Machine-learning estimates for real and hypothetical materials (not simulated directly)

When the Ga–V antisite pair in Li₅VGaPd₃ (No. 191) (charge: 0) is calculated with ML-r²SCAN, the formation energy of a close antisite pair is 0.26 eV. We ran ML-r²SCAN on the Ga_Bi + Bi_Ga antisite pair in Ga₅O₆(BiO₃) (No. 36) (charge: 0) and found that its formation energy of a close antisite pair is 2.35 eV.